| Compound | Functional | Remark | Φm,eff [eV] |
|---|---|---|---|
| crystalline SiN/amorphous Al2O3 stack, interfacial oxygen 2 nm⁻² | ML-r2SCAN meta-GGA | a learned potential made the glass; this method failed a lab check | 4.07 |